Q: What does ML-r2SCAN give for CeSc2Ga4 (I41/amd)?
A: The vibrational free energy at 50 K is 27.0 meV per atom.

Q: What does ML-r2SCAN give for ZrCuSiP (P4/nmm)?
A: The small-sphere absorption in water over the 700–1350 nm range is 5.00 μm²/μm³.

Q: What does ML-r2SCAN+rVV10 give for a cubic TaN(100)/FeB-type ZrGe(001) stack?
A: The contact potential difference is -0.66 eV.

Task: estimate the ML-r2SCAN result for intermetallic Rh3AgLa12 (P4/mmm, tetragonal).
Answer: localised surface plasmon Q factor (−ε1/ε2) for 633 nm light 0.50

Q: What does ML-r2SCAN + spin-orbit coupling give for K14RbMn7Bi7P5 (P63, hexagonal)?
A: The conduction-electron spin splitting is 0.5 meV.

Q: What does ML-r2SCAN+rVV10 with HSE06 band edges give for O on As's site in Ca3SiAs4 (Pnma) (remark: further charges may be stable)?
A: The trap depth Ec − Et (-/0) is 0.56 eV.

Task: estimate the ML-r2SCAN result for the C22H26O4(1 0 -1) surface (P-1, triclinic).
Answer: filled surface-state position with respect to the VB maximum 0.167 eV

Q: What does ML-r2SCAN give for CaMgAuIn (Amm2)?
A: The reflectance at a wavelength of 450 nm is 60.9 %.

Task: estimate the ML-r2SCAN result for EuAl3(LaO3)4 (P2/m).
Answer: single-crystal elastic constant C66 113.5 GPa

Q: What does ML-r2SCAN give for intermetallic Ni5Zr6Al (Cmmm, orthorhombic)?
A: The ρ × λ (worst axis) is 19.7 ×10⁻¹⁶ Ω m².

Task: estimate the ML-r2SCAN+U and HSE06 result for potassium aluminum molybdenum oxide (K6Al9Mo5O31) (P-4, tetragonal).
Answer: refractive index 1.578

Q: What does ML-r2SCAN shifted to the HSE06 gap give for BaMg3GeN4 (I41/a, tetragonal)?
A: The birefringence Δn at 589 nm is 0.037.